Machine-learning estimates, not calculations

According to ML-predicted HSE06, the complex formed by a substitutional Li impurity at the B site and a substitutional P impurity at the B site (Li(B)–P(B)) in cubic AsB has a binding energy (positive if they attract) (Li_B(-2) + P_B(+1) → Li_B–P_B(-1)) of 1.03 eV.

At the ML-estimated HSE06 level, the complex formed by a substitutional P impurity at the Ga site and a substitutional Sn impurity at the Ga site (P(Ga)–Sn(Ga)) in ZB AsGa shows a binding energy (positive if they attract) (Fermi level at the valence band's top) of -0.57 eV.

At the estimated HSE06 level, N on Ge's site next to interstitial C in diamond-cubic Ge [Fd-3m] (remark: shallow levels aren't counted) shows a transition level above valence band (0/-1) of 0.52 eV.

At the ML-HSE06 level, the complex formed by a substitutional Pt dopant and a K interstitial defect (Pt(Si)–K(i)) in diamond cubic Si [#227] shows a binding energy (positive if they attract) (Pt_Si(0) + K_i(+1) → Pt_Si–K_i(+1)) of 0.31 eV.